Approximate values: calculated results with some random noise added.

For a system consisting of a Cd dopant on an In site neighboring a Cd dopant on an In site (Cd_In–Cd_In) in ZB InP (remark: the host may rearrange around Cd_In–Cd_In(+1)), the approximate HSE transition level above valence band (+1/-1) is 0.03 eV.
In the case of Nb on Hf's site next to interstitial O in monoclinic HfO2 (P21/c) (remark: the host may rearrange around Nb_Hf–O_i(-3)), the transition level above valence band (-2/-3) from approximate PBE0 is about 5.2 eV.
Using approximate r²SCAN, we find that the transition level above valence band (-1/-2) for a Ti dopant on a Hf site neighboring an In dopant on a Hf site (Ti_Hf–In_Hf) in monoclinic HfO2 (P21/c) is 4.2 eV.
Next is a Si dopant on an Y site neighboring an Al dopant on an Y site (Si_Y–Al_Y) in C-type Y2O3 (remark: the host may rearrange around Al_Y–Si_Y(+3)), where approximate PBE0 puts the transition level above valence band (+3/+2) at about 0.49 eV.
At the approximate r²SCAN level, the transition level above valence band (0/-1) for In on Zn's site next to a vacancy of Zn in wurtzite ZnO (P63mc) is about 0.40 eV.
For a system consisting of a Ta dopant on a Hf site neighboring a N dopant on an O site (Ta_Hf–N_O) in monoclinic HfO2 (P21/c) (remark: N_O–Ta_Hf(+6) has rearranged away from the named sites; N_O–Ta_Hf(+6) may not be converged; the host may rearrange around N_O–Ta_Hf(+5)), the approximate HSE transition level above valence band (+6/+5) is -0.39 eV.
We consider a vacancy of O next to a vacancy of O in α-quartz SiO2 (P3221) (remark: at or just beyond a band edge in HSE06), for which the approximate HSE transition level above valence band (-1/-2) is 8.16 eV.
Modelling Mg on Hf's site next to Si on Hf's site in HfO2 (Pca21) (remark: the host may rearrange around Mg_Hf–Si_Hf(0)) with approximate r²SCAN, one finds that the transition level above valence band (0/-2) is about 0.91 eV.
